Neither calculated nor measured, every value below is a machine-learned model's estimate of what the named method would find. Some random noise has been added.

What does ML-predicted HSE give for the binding energy Eb for neutral pair from neutral constituents (energy cost of separating the pair) of a Cr–Mo defect pair (Cr_{i}–Mo_{In}) in InP? 1.23 eV.
The complex binding energy for neutral defects (energy released on pairing) obtained with ML-predicted HSE for the complex formed by a strontium substitutional on molybdenum and an interstitial ruthenium atom in molybdenite (MoS$_2$) (P6$_3$/mmc) is about 1.8 eV.
For reference, the ML-predicted HSE binding energy of the complex (positive = bound) for neutral pair from neutral constituents for the sulfur-chromium pair (S_O–Cr_i) in θ-Al2O3 is about -0.43 eV.
In this work, the defect binding energy (pair and separate parts all uncharged, positive means bound) for the first-neighbour pair formed by the Te-on-S substitution and an added Hf atom on top of the layer in single-layer MoS2 at the ML-predicted HSE level is about -0.8 eV.
For Sb on O's site next to interstitial B in theta-Al2O3 (C2/m), the binding energy of the complex for neutral defects (> 0 is attractive) expected from ML-predicted HSE is 3.5 eV.
ML-predicted HSE predicts the neutral binding energy (referenced to the two isolated neutral defects, positive if pairing is favoured) for the Si-on-Se substitution and one Zr atom adsorbed on the sheet in adjacent positions in the single-layer MoSe2 lattice to be 1.58 eV.
Using ML-predicted HSE, we find that the pair binding energy for neutral pair from neutral constituents (> 0 is attractive) for Si on P's site next to interstitial Zr in zinc-blende GaP (F-43m) is 2.78 eV.
